ML-r2SCAN+rVV10 predicts that Mg3Tl3SnAs4 (P3m1) has a D(EF) of 0.177 per eV per atom.